Estimated by a model fitted to DFT

| compound | theory | remark | work of separation [J m⁻²] |
|---|---|---|---|
| R-3m B13C2(01-12) on P63/mmc Hf(10-10) | ML-estimated r2SCAN+rVV10 | - | 5.68 |
| NiAs(10-10) on a Ba3As14(010) substrate | ML-estimated r2SCAN+rVV10 | this method failed a lab check: work of separation | 0.55 |
| FeNi3(110) on a Sr3SiO(010) substrate | ML-estimated r2SCAN+rVV10 | this method failed a lab check: work of separation | 1.56 |
| Al(001)/NaTaO3(120) | ML-estimated r2SCAN+rVV10 | this method failed a lab check: a work of adhesion's change between two substrates | 0.67 |
| TiAlN2(001) [rock salt (100)] on a Pd3S(110) substrate | ML-estimated r2SCAN+rVV10 | - | 2.58 |
| FeNi3(110) on a Co2Si(001) substrate | ML-estimated r2SCAN+rVV10 | - | 5.52 |
| NbO(100) on a PrCd(100) substrate | ML-estimated r2SCAN+rVV10 | - | 2.57 |
| YRh2(110) on a Pd7Se2(001) substrate | ML-estimated r2SCAN+rVV10 | - | 3.4 |
| Im-3m Mo(111) on Pm-3m ScPd3(110) | ML-estimated r2SCAN+rVV10 | - | 4.34 |
| P63/mmc Sr(10-11) on Fm-3m SrO(100) | ML-estimated r2SCAN+rVV10 | this method failed a lab check: work of separation | 0.53 |
| LaNbO4(110) on an AlGaN2(010) [wurtzite (10-10)] substrate | ML-estimated r2SCAN+rVV10 | - | 1.32 |
| YCu5(10-10) on an IrSi(101) substrate | ML-estimated r2SCAN+rVV10 | - | 3.2 |